Values estimated by a neural network for materials that may not exist (not simulated directly).

At the ML-r2SCAN level, La₂Sc₃CuAs₄ (No. 115) shows an elastic constant C11 of 143 GPa.
According to ML-r2SCAN, Y2Nb4GeSi3 (Cmcm) has an elastic constant C11 of 228 GPa.